Machine-learning estimates, not calculations

With ML-r2SCAN+rVV10, we obtain for a Ti<sub>3</sub>Al(0001) [P6<sub>3</sub>/mmc]/K<sub>2</sub>Te(111) [Fm-3m] stack (remark: this method failed a lab check: work of separation) an interfacial work of separation of 0.98 J m⁻².
With ML-r2SCAN+rVV10, we obtain for Pm-3m HfRu(100) on Cmcm Pd3Te2(110) an interfacial work of separation of 4.17 J m⁻².
With ML-r2SCAN+rVV10, we obtain for a MoO<sub>2</sub>(100) [P4<sub>2</sub>/mnm]/BaTiF<sub>6</sub>(01-12) [R-3m] stack (remark: this method failed a lab check: work of separation) an interfacial work of separation of 0.64 J m⁻².
With ML-r2SCAN+rVV10, we obtain for Pm-3m PrMg(100) on Pm-3m FeRh(100) an interfacial work of separation of 3.07 J m⁻².
Calculations on La(111) on Y2Si2O7(110) (thortveitite structure) with ML-r2SCAN+rVV10 (remark: this method failed a lab check: a work of adhesion's change between two substrates) yield an interfacial work of separation of 1.23 J m⁻².
With ML-r2SCAN+rVV10, we obtain for a CoGe<sub>2</sub>(201) [Cmce]/Ti<sub>3</sub>SiC<sub>2</sub>(0001) [P6<sub>3</sub>/mmc] stack an interfacial work of separation of 4.5 J m⁻².
With ML-r2SCAN+rVV10, we obtain for a Ho(0001) [P6<sub>3</sub>/mmc]/GaS(0001) [P6<sub>3</sub>/mmc] stack (remark: this method failed a lab check: work of separation) an interfacial work of separation of 1.92 J m⁻².
Calculations on Cmcm TaB(010) on Cmcm TiSi2(001) with ML-r2SCAN+rVV10 yield an interfacial work of separation of 4.39 J m⁻².
With ML-r2SCAN+rVV10, we obtain for a ZrRh<sub>3</sub>(110) [Pm-3m]/Y<sub>2</sub>Si<sub>2</sub>O<sub>7</sub>(110) [C2/m] stack (remark: this method failed a lab check: work of separation) an interfacial work of separation of 1.41 J m⁻².
Calculations on a PdAs<sub>2</sub>(100) [Pa-3]/BiCuS<sub>2</sub>(001) [Pnma] stack with ML-r2SCAN+rVV10 (remark: this method failed a lab check: work of separation) yield an interfacial work of separation of 0.86 J m⁻².
With ML-r2SCAN+rVV10, we obtain for Fm-3m CoSi2(111) on F-43m BN(110) (remark: this method failed a lab check: work of separation) an interfacial work of separation of 1.08 J m⁻².
With ML-r2SCAN+rVV10, we obtain for the Mg(0001)/FeB-type TiSi(110) interface (remark: this method has passed no lab check, and failed one on pairs that react) an interfacial work of separation of 1.55 J m⁻².
With ML-r2SCAN+rVV10, we obtain for a NiAl(110) [Pm-3m]/TiH<sub>2</sub>(101) [I4/mmm] stack an interfacial work of separation of 2.21 J m⁻².
With ML-r2SCAN+rVV10, we obtain for a TiC(100) [Fm-3m]/Hf<sub>2</sub>N<sub>2</sub>S(0001) [P-3m1] stack (remark: this method failed a lab check: work of separation) an interfacial work of separation of 1.79 J m⁻².
Calculations on a BiFeO<sub>3</sub>(11-20) [R3c]/CdTe(110) [F-43m] stack with ML-r2SCAN+rVV10 yield an interfacial work of separation of 0.56 J m⁻².
With ML-r2SCAN+rVV10, we obtain for a NaCl(110) [Fm-3m]/SnO<sub>2</sub>(110) [P4<sub>2</sub>/mnm] stack an interfacial work of separation of 0.73 J m⁻².